# Predictions of a model fitted to DFT for real and hypothetical materials (not simulated directly)

* monoclinic CuAlGe2S6(11-1) surface (C2/c, No. 15): ML-r²SCAN ionization energy 5.8 eV
* interface of K0.5Na0.5TaO3 with strontium zirconate, coherently strained to (001)-oriented PbSn0.5Ti0.5O3: an ML model of a dielectric-dependent hybrid+SOC (remark: this method failed a lab check) electron barrier from the first layer into the second 1.7 eV
* glassy 30.7Al2O3·54TiO2·15.3La2O3: ML-r2SCAN+rVV10 (remark: a learned potential made the glass) Young's modulus 114 GPa
* orthorhombic CoTeO4(100) surface (Pnma, No. 62), from the bulk band edges: ML-r2SCAN+U ionization energy 7.3 eV
* monoclinic Ge3BN(10-2) surface (P21/m, No. 11): ML-r²SCAN work function 4.7 eV
* Li14MnN5 (Cmmm), Li on Mn's site, in the growth that favours it most: ML-r2SCAN with HSE06 band edges (remark: further charges may be stable) formation energy with Fermi level in mid gap 1.4 eV
* monoclinic K2IF7 (C2/c, No. 15): ML-HSE predicted band gap 5.2 eV
* glassy 41.8Y2O3·58.2TiO2: ML-r2SCAN+rVV10 (remark: a learned potential made the glass) density 4.7 g/cm³
* orthorhombic calcium palladium germanide (Ca3PdGe3) (Imm2, No. 44): ML-r²SCAN shear modulus 32 GPa
* Cu2MgSiS4 (Pmn21), N on S's site: ML-r2SCAN with HSE06 band edges (remark: further charges may be stable) transition level above valence band (0/-1) 0.8 eV
* Pd2Ga on InGaP2(001): ML-r2SCAN with HSE06 band edges (remark: this method failed a lab check) electron barrier 1.0 eV
* triclinic Ba8Mo8O31(O2) (P1, No. 1): ML-r²SCAN electron effective mass 28 electron masses
* glassy Y0.92Sc0.08O1.018N0.321: ML-r2SCAN with HSE06's shift (remark: a learned potential made the glass; this method failed a lab check) predicted Tauc gap 3.4 eV
* tetragonal NdLa(PO4)2 (I-4m2, No. 119), calculated at 300 K: ML-r²SCAN isotopically pure lattice thermal conductivity 7 W/(m K)
* amorphous Ge21Sb14As7Se58: ML-r2SCAN+rVV10 (remark: a learned potential made the glass) formation energy -0.2 eV/atom
* barium zinc oxysulfide (010) [Cmcm] covered by HgCdTe2 (001) [P-4m2] [zincblende (100)]: ML-r2SCAN+rVV10 (remark: this method failed a lab check) work of separation 0.3 J/m²